Properties predicted by machine learning

Task: estimate the ML-r2SCAN+rVV10 with HSE06 band edges result for RbLaO$_{2}$ (0001)/ZnSe (110).
Answer: valence offset (film less substrate) 1.97 eV

Task: estimate the ML model of the study of adsorption in HSE06 (starting from r2SCAN's structures) result for Mo$_{2}$N$_{3}$(11$\bar{2}$1) surface [P$\bar{6}$2m].
Answer: adsorption energy of H by HSE06 -1.34 eV

Q: What does ML-r2SCAN+rVV10 give for CaVSiSeO8 [P-1] (remark: without LO-TO splitting)?
A: The top optical phonon is 956 cm-1.

Task: estimate the ML-r2SCAN result for Pt in Ti at 800 K.
Answer: free energy of segregation to grain boundaries -0.42 eV

Task: estimate the ML-r2SCAN with HSE06 band edges result for a TaRu/Ge (110) Schottky contact (remark: this method failed a lab check).
Answer: electron barrier 0.61 eV

Q: What does ML-r2SCAN give for Bi/Rh site exchange in Al$_{4}$BiRh$_{2}$ [R$\bar{3}$m] (charge: 0)?
A: The energy to exchange two nearby atoms is 2.48 eV.

Task: estimate the ML-r2SCAN+rVV10 result for a-Ga$_{12}$Si$_{39}$Te$_{49}$ (at.%) (remark: a learned potential made the glass).
Answer: density 4.35 g/cm³

Task: estimate the ML-r2SCAN with hybrid band edges result for an a-Ti$_{0.6}$Zr$_{0.4}$O$_{2}$ gate dielectric on GaAs (remark: a learned potential made the glass; this method failed a lab check).
Answer: electron barrier 0.82 eV

Task: estimate the ML-r2SCAN result for a PdSn/InP (110) Schottky contact.
Answer: interface energy 0.77 J/m²

Task: estimate the ML-r2SCAN result for the neutral V$_{N}$ defect in InBa$_{2}$N [Pnma] (N-rich).
Answer: defect formation energy 0.88 eV

Task: estimate the ML-r2SCAN result for MnPd$_{4}$Mg$_{2}$Sb [P1].
Answer: bulk modulus 117 GPa

Task: estimate the ML-HSE06+SOC result for Al0.9375Ga0.0625N/ZnO on Al0.6875Ga0.3125N(10−10) (remark: this method failed a lab check).
Answer: hole barrier from the first layer into the second -0.87 eV

Task: estimate the ML-r2SCAN+rVV10 with HSE06 band edges result for monolayer BiOBr on Ir(110) (remark: this method failed a lab check).
Answer: electron barrier -0.42 eV

Q: What does ML-HSE06 give for the (11-1) surface of CaCu2ZrO4 [P2/c] (from the bulk band edges)?
A: The ionization energy is 5.31 eV.

Task: estimate the ML-r2SCAN result for VTa$_{3}$(211) surface [Pm$\bar{3}$n].
Answer: work function 3.95 eV

Task: estimate the ML-HSE06 result for ZrTaZnSbO8 [R3].
Answer: energy of formation -2.39 eV/atom

Task: estimate the ML-r2SCAN+U result for TaEu$_{2}$CeO$_{6}$ [P2$_{1}$/c].
Answer: shear modulus 62 GPa

Q: What does ML-PBEsol give for Sc16Ge11Bi [P-4]?
A: The phonon-limited resistivity at 300 K is 132 μΩ cm.

Task: estimate the ML-r2SCAN result for ScThSb(001) surface [P4/nmm].
Answer: work function 2.80 eV

Q: What does ML-r2SCAN give for Rh$_{2}$Mo$_{6}$Ti$_{3}$Ta$_{2}$Y$_{3}$ [Cm]?
A: The plasma frequency is 2.96 eV.

Task: estimate the ML-r2SCAN+rVV10 result for Au$_{2}$InRb$_{3}$I$_{10}$ [I$\bar{4}$].
Answer: mean electron mass 0.69 m_e

Task: estimate the ML-r2SCAN result for InZr$_{4}$AsN$_{2}$(10$\bar{1}$1) surface [P$\bar{6}$m2].
Answer: surface energy 1.60 J/m2

Task: estimate the ML-r2SCAN result for AlSbSiO$_{6}$ [P312] (temperature: 300).
Answer: mean lattice thermal conductivity with one isotope of each element at 300 K by the Boltzmann equation in r2SCAN 29.7 W/(m K)

Task: estimate the ML-RPBE result for Zr$_{3}$HfV$_{2}$(001) surface [P4/mmm].
Answer: adsorption energy of OOH by RPBE 1.77 eV